Formula  Symmetry  Functional  Refractive index at 589 nm
Li4Ca3Hf2N6  C2/m  ML-r2SCAN shifted to the HSE06 gap  2.51
orthorhombic Ga₃Al₂P₃Te₃  Pmm2, orthorhombic  ML-r2SCAN shifted to the HSE06 gap  3.27
tetragonal Na₂PbCl₄  I-42m, tetragonal  ML-r2SCAN+U+rVV10 shifted to the HSE06 gap  1.88
trigonal Ca₂Al₂Se₅  P-3m1, trigonal  ML-r2SCAN+rVV10 shifted to the HSE06 gap  2.46
orthorhombic V₄Co₄O₁₅  Pnma, orthorhombic  ML-r2SCAN+U shifted to the HSE06 gap  2.75
triclinic Li₄MgCu₃(BO₃)₄  P1, triclinic  ML-r2SCAN+U shifted to the HSE06 gap  1.71
monoclinic Fr₂BaPaS₄  P2/m, monoclinic  ML-r2SCAN+rVV10 shifted to the HSE06 gap  2.18
Ba3SbN  Pm-3m  ML-r2SCAN+rVV10 shifted to the HSE06 gap  3.38
CsWBr6  C2/c  ML-r2SCAN+U+rVV10 shifted to the HSE06 gap  2.46
triclinic C₂₄H₄₂Sb₂Br₂Pd  P-1, triclinic  ML-r2SCAN+rVV10 shifted to the HSE06 gap  1.87
hexagonal Na₂Ga₃SbO₈  P-62m, hexagonal  ML-r2SCAN shifted to the HSE06 gap  1.75
LaLi3Se3  I422  ML-r2SCAN shifted to the HSE06 gap  2.49
monoclinic CsNaAgCl₃  P2₁/m, monoclinic  ML-r2SCAN+rVV10 shifted to the HSE06 gap  1.71
cubic P₂NiRuO₆  Fm-3m, cubic  ML-r2SCAN shifted to the HSE06 gap  2.09
monoclinic GeH₂  Cc, monoclinic  ML-r2SCAN+rVV10 shifted to the HSE06 gap  2.25
tetragonal Li₂MgAl₂S₅  I4₁, tetragonal  ML-r2SCAN shifted to the HSE06 gap  2.14
rhombohedral KTlB₂Cl₈  R-3, rhombohedral  ML-r2SCAN shifted to the HSE06 gap + SOC  1.78
monoclinic Rb₂YBSi₄O₁₂  C2/c, monoclinic  ML-r2SCAN shifted to the HSE06 gap  1.61
rhombohedral Mg₂PBr  R-3m, rhombohedral  ML-r2SCAN+rVV10 shifted to the HSE06 gap  2.47
monoclinic K₃Sn₂As₄  P2₁/c, monoclinic  ML-r2SCAN+rVV10 shifted to the HSE06 gap  3.58
NaNpYO6  P-31c  ML-r2SCAN shifted to the HSE06 gap + SOC  2.14
monoclinic LuV₃O₉  C2/c, monoclinic  ML-r2SCAN shifted to the HSE06 gap  2.01
hexagonal Cs₃Bi₂(ZrO₃)₄F  P6₃/mmc, hexagonal  ML-r2SCAN+U shifted to the HSE06 gap  2.01
BiGaSe3  Ama2  ML-r2SCAN shifted to the HSE06 gap + SOC  3.91